Surrogate-model predictions (not calculations).

According to ML-r2SCAN, quasi-harmonic to first order, cubic Y$_{4}$C$_{3}$ (No. 220) has a direction-averaged linear expansion coefficient α$_{L}$(300 K) computed with the r2SCAN functional of 10 ppm/°C.